compound  space group  functional  remark  result
Rb2Sc2TlSn3AuCl18  P312  ML-r2SCAN+rVV10  -  hole mass 9.9 mₑ
Zn(0001) on In2O3(01−12) (corundum structure)  -  ML-r2SCAN+rVV10 with HSE06 band edges  -  n-type Schottky barrier height -0.23 eV
a-Hf–Si–Te–Se (13 at.% Hf, 18 at.% Si, 30 at.% Te and 39 at.% Se)  -  ML-r2SCAN+rVV10  a learned potential made the glass  dens. 4.93 g/cm3
Li₂Be₇ZnOsS₇O₆  R3  ML-r2SCAN+rVV10  -  estimated energy band gap 1.10 eV
amorphous SiO2/HfO2 with an oxide layer of 50% Po and 50% Ta  -  ML-r²SCAN  a learned potential made the glass; this method failed a lab check; the HfO2 is largely crystalline  change in threshold voltage -0.803 V
Hf₂BeGeTe  P-6m2  ML-r2SCAN+rVV10  -  bulk modulus 126 GPa
a-Si-Y-Sc-O-N (cation ratio Si:Y:Sc = 53:37:10, N/(N+O) = 0.3)  -  an ML model of a learned potential  -  dens. 3.84 g/cm3
Mg₂Be₃Te₅(111) surface  C2  ML-r²SCAN  -  surface formation energy 0.41 J m-2